Values estimated by a neural network (not first-principles results):

Sn3MoN4 in No. 26 | ML-r²SCAN | volume: 16.8 Å³/atom
NdY3Se6 in No. 11, for T = 300 K | ML-r²SCAN | median lifetime (heat carriers): 10.7 ps